Estimated by a model fitted to DFT

At the ML-predicted HSE06 level, migration of the I_O–v_O pair in tetragonal ZrO2 (+3 charge state) shows a migration barrier of 2.03 eV.

At the estimated HSE06 level, a vacancy of Si next to interstitial Cu in alpha-quartz SiO2 (space group P3221) (remark: shallow levels aren't counted) shows an acceptor ionization energy (-/0) of 3.44 eV.

According to surrogate HSE06, Te_Ge–Zn_Ge in alpha-Ge has an association energy for E_F = E_v + E_g/2 (positive means attraction) of 1.45 eV.

At the ML-predicted HSE06 level, N_O–F_i in polar orthorhombic HfO2 (space group Pca21) shows an association energy for (N_O-F_i)^3+ formed from N_O^3+ + F_i^0 (positive means attraction) of 1.86 eV.